Within ML-r²SCAN, the (110) surface plane of orthorhombic Hf3NbO6 (Cmm2) is found to have a surface energy σ of 1.6 J m⁻².
Within ML-r²SCAN, tetragonal Sc4CdTe3 (I4/mmm) is found to have a bulk modulus B of 66 GPa.
monoclinic CsVS2F2 (P2_1/m) was studied in ML-HSE, where its predicted energy gap equals 1.6 eV.
Within ML-r2SCAN+U, Co7NiMn6O14 (P4mm) is found to have a bulk modulus B of 163 GPa.